compound  theory  remark  Schottky barrier Φ$_{n}$ [eV]
NiSi contact to β-Ga$_{2}$O$_{3}$(001)  ML-r2SCAN with HSE06 band edges  this method failed a lab check  0.4
Gd3Si5 on c-BN(001)  ML-r2SCAN with HSE06 band edges  this method failed a lab check; 4f levels left out  3.4
ScCu on N-terminated diamond(001)  ML-r2SCAN with HSE06 band edges  this method failed a lab check  3.6
VAu2 on c-BN(001)  ML-r2SCAN with HSE06 band edges  this method failed a lab check  3.1
YH2 on Si(001), with segregated As  ML-r2SCAN with HSE06 band edges  this method failed a lab check  0.1
TiRu contact to β-Ga$_{2}$O$_{3}$(-201)  ML-r2SCAN with HSE06 band edges  this method failed a lab check  -0.2
Y5Ge3 on H-terminated diamond(001)  ML-r2SCAN with HSE06 band edges  this method failed a lab check  3.7
GdB6 on CdZnTe2(001)  ML-r2SCAN with HSE06 band edges  this method failed a lab check; 4f levels left out  0.5
ReSi contact to c-BN(001)  ML-r2SCAN with HSE06 band edges  this method failed a lab check  3.1
TiCu2Al on AlN(000-1)  ML-r2SCAN with HSE06 band edges  this method failed a lab check  2.3
MgIn contact to ZnO(0001)  ML-r2SCAN with HSE06 band edges  this method failed a lab check  -0.3
Nb$_{3}$Au$_{2}$ contact to β-Ga$_{2}$O$_{3}$(001)  ML-r2SCAN with HSE06 band edges  this method failed a lab check  0.1
ScNi$_{2}$Ga contact to GaSb(100)  ML-r2SCAN with HSE06 band edges  this method failed a lab check  0.1
NbIr contact to AlN(000-1)  ML-r2SCAN with HSE06 band edges  this method failed a lab check  2.2
MoNi$_{4}$ contact to F-terminated diamond(110)  ML-r2SCAN with HSE06 band edges  this method failed a lab check  1.0
LuSi contact to GaAs(110)  ML-r2SCAN with HSE06 band edges  this method failed a lab check  0.5